Machine-learning estimates, not calculations

[estimated HSE06] baddeleyite-type HfO2, Mo–La complex (Mo_Hf–La_Hf): pair binding energy (La_Hf^{0} + Mo_Hf^{2+} ⇌ (La_Hf–Mo_Hf)^{2+}, positive if bound) = 0.29 eV
[ML-estimated HSE06] 3C-SiC, Zn–As complex (Zn_C–As_C): pair binding energy (As_C^{+} + Zn_C^{0} ⇌ (As_C–Zn_C)^{+}, positive if bound) = 0.31 eV